Machine-learning estimates, not calculations

compound; space group; system; method; migration barrier [eV]
3C-SiC; -; diffusion of carbon-site rhenium via carbon vacancies, 2+ charge state; surrogate r²SCAN; 5.33
ZnSe; F-43m; Pt migration by the interstitial mechanism, zinc-blende, charge +1; ML-predicted HSE; 0.32
zinc-blende ZnTe; -; diffusion of tellurium-site carbon via tellurium vacancies, neutral charge state; estimated r²SCAN; 1.9
anatase TiO2; -; chromium hopping between interstitial positions, 6+ charge state; surrogate r²SCAN; 1.83
SnO2; P42/mnm; Y migration by the vacancy mechanism, rutile, on Sn's site, paired with a vacancy of Sn, charge -5; ML-predicted r²SCAN; 2.82
Si3N4; P63/m; Zr migration by the interstitial mechanism, β-phase, charge +4; ML-predicted r²SCAN; 0.68
ZnO; P63mc; Pd migration by the interstitial mechanism, wurtzite, charge +2; ML-predicted HSE; 1.17
tetragonal SnO; -; cobalt hopping between interstitial positions, 1+ charge state; surrogate r²SCAN; 0.77
diamond-cubic Ge; -; antimony hopping between interstitial positions, neutral charge state; ML-estimated HSE; 0.93
HfO2; P21/c; Lu migration by the interstitial mechanism, monoclinic, charge +3; ML-estimated r²SCAN; 2.25
tetragonal ZrO2; -; diffusion of oxygen-site selenium via oxygen vacancies, 2+ charge state; estimated HSE; 1.88
zinc-blende CdTe; -; titanium hopping between interstitial positions, neutral charge state; surrogate r²SCAN; 0.83
BeO; P63mc; C migration by the vacancy mechanism, wurtzite, on O's site, paired with a vacancy of O, charge -2; estimated r²SCAN; 5.19
diamond-cubic C; -; diffusion of carbon-site vanadium via carbon vacancies, 1+ charge state; ML-estimated r²SCAN; 8.29
corundum Al2O3; -; manganese hopping between interstitial positions, 2+ charge state; estimated HSE; 3.24
wurtzite AlN; -; manganese hopping between interstitial positions, 3+ charge state; ML-predicted r²SCAN; 2.15
zinc-blende ZnS; -; diffusion of sulfur-site fluorine via sulfur vacancies, 3+ charge state; surrogate HSE; 1.67
GaSb; F-43m; B migration by the interstitial mechanism, zinc-blende, charge -1; surrogate HSE; 0.8